We used a machine-learned model to estimate what the named method would give for every value below; these are not calculations or measurements. Some random noise has been added.

Turning to S at an interstitial site at the interface that SiGe(110) forms with Ca5Ge3 (remark: an idealized interface), the estimated r2SCAN interfacial dopant segregation energy amounts to -3.36 eV.
Estimated r2SCAN+rVV10 predicts the relaxed film-substrate work of separation for the Pd(111)/Zr-ended ZrB2(0001) (aluminium diboride structure) boundary decorated with a sheet density of 3.3e14 S atoms per cm² (remark: this method has passed no lab check, and failed one on pairs that react) to be 3.2 J/m2.
The estimated r2SCAN prediction for the relaxed work of separation (cost per unit area of detaching the film, with the impurity on the more favourable face) of α-MoB-type WB(112) covered first with Mn at a coverage of 0.44 ML and then with TiN(001) (remark: not checked against measurements) is 2.72 J/m².
As for a cluster of two Ge substituted next to a vacancy in silicon with an extra Hf atom between lattice sites attached, the trap binding energy (last interstitial only, all species neutral, positive if trapped) with estimated HSE06 comes out at 3.4 eV.
The relaxed separation work (lower of the values for leaving the impurity on the film or on the substrate) that estimated r2SCAN+rVV10 assigns to Ru(0001) in contact with CdF2(111) (fluorite structure) across an interface containing an amount of Cr equivalent to 1/2 ML (remark: this method failed a lab check: a work of adhesion's change between two substrates) is 1.9 J/m².
The estimated HSE06 prediction for the association energy (energy released on pairing, with all species neutral) of the first-neighbour pair formed by the Au interstitial and a single Al interstitial in SiC (P63mc) is about 2.2 eV.
Modelling the B_Si substitutional defect at the Ni/Si(001) interface (remark: an idealized interface) with estimated r2SCAN, one finds that the segregation energy per dopant atom is -0.8 eV.
The entry for the Ag(111)-on-Mo5Si3(101) (W5Si3 structure) interface carrying an amount of N equivalent to 0.80 ML (remark: not checked against measurements) records the estimated r2SCAN work of separation after relaxation as 1.0 J/m².
